ML-DFT-r2SCAN predicts that Hf₃Sc₂N₅ in C2/m, No. 12 has a product of resistivity and electron mean free path along the most favourable axis of 10 ×10⁻¹⁶ Ω m².
ML-r²SCAN and HSE06 predicts that Eu3LaO6 in Cmc21 has a largest longitudinal piezoelectric modulus d of 3 pC/N.
ML-DFT-r2SCAN gives Rh₄Co₅W in P4/m, No. 83 a DOS at EF of 0.8 per eV per atom.
ML-r²SCAN+U predicts that CoGaZr₂MgO₈ in P1̄, No. 2 has a DOS effective mass md* of the conduction band of 10 m0.
ML-DFT-r2SCAN gives GaLi₂BS₄ in I4̄, No. 82 an electron effective mass along [001] of 0.6 m0.
ML-DFT-r2SCAN gives Pd₄Y₂PGe₃ in P4̄m2, No. 115 a minimum plasma frequency of 3.8 eV.
ML-HSE06 with spin–orbit coupling gives InAs/Al₀.₆₂₅Ga₀.₃₇₅As₀.₅₆₂₅Sb₀.₄₃₇₅ on In₀.₄₆Al₀.₅₄As(001) a predicted Eg(InAs) of 0.32 eV.
ML-r²SCAN+rVV10 and r²SCAN predicts that In₅Sb₃S₃ in Pmm2, No. 25 has a largest piezoelectric shear constant d of 17 pC/N.
ML-r²SCAN+rVV10 shifted to the HSE06 gap gives ReGaCs₂N₄ in I4̄, No. 82 a predicted onset energy in excess of the band gap Eg of 0.14 eV.
ML-DFT-r2SCAN predicts that Ta6Nb5V3B8C8 in Cm has a net magnetic moment μ of 0.00 μB per atom.
ML-r²SCAN+rVV10 shifted to the HSE06 gap gives Sc₄CeRb₂S₁₅ in Cm, No. 8 a photon energy hν at the 1 per micron onset of direct absorption of 2.1 eV.
ML-r²SCAN+rVV10 shifted to the HSE06 gap predicts that CdZn₃Sr₂Te₆ in I4̄m2, No. 119 has a birefringence Δn at 589 nm of 0.10.